Estimates, from a fitted model

ML-estimated C_11 [GPa]
FeI$_{3}$: 24.7
Ba$_{0.85}$Sr$_{0.15}$O: 126
Cs$_{2}$LuAgBr$_{6}$: 39.0
Zr$_{0.9}$Mo$_{0.1}$: 135
BaNa$_{3}$SrMn$_{3}$F$_{13}$: 107
CdPd3 (Fm-3m): 182
BaMn$_{2}$Tl$_{4}$In$_{4}$: 69
cubic Pr$_{1.5}$Gd$_{4.5}$P$_{17}$Mn$_{6}$ (#217): 187
cubic Ti$_{0.95}$Zr$_{0.05}$C$_{0.91}$ (#225): 502
Al$_{0.8}$Co$_{1.896}$Mn$_{4.424}$W$_{0.88}$: 221
Al$_{3}$Ga$_{2}$P$_{3}$O$_{15}$: 100
SmMn2Ga2: 129
Zr$_{0.3}$Ni$_{0.7}$: 246
SeF6 (Im-3m): 8.0
Ge$_{0.82}$Si$_{0.18}$O$_{2}$: 89
LiMn3Si3Ga3O14: 192
Sn$_{1.3}$Ge$_{0.7}$O$_{4}$: 301
KI$_{0.15}$Br$_{0.85}$: 33.3
FePd$_{0.6}$Mg$_{2.4}$: 114
YCu$_{0.03}$Ag$_{0.97}$: 103
Cs2CdS2: 35.2
Mo3Sb4.79Te2.21: 175
Ir$_{0.68}$Si$_{0.32}$Se$_{2}$: 149
Zr$_{0.95}$Mn$_{0.05}$: 131